Estimated by a model fitted to DFT

surrogate HSE06 run on monoclinic HfO2 (P21/c), C occupying one O site and substitutional Cu on the Hf site side by side finished: binding energy (positive if they attract) (C_O(-2) + Cu_Hf(-3) → C_O–Cu_Hf(-5)) = -1.12 eV